Estimates from a network trained on simulations for real and hypothetical materials (not first-principles results).

We ran ML-r²SCAN on AlInAg$_{6}$Au$_{6}$ (space group Imm2, no. 44) and found that its intraband plasma frequency is 6.48 eV.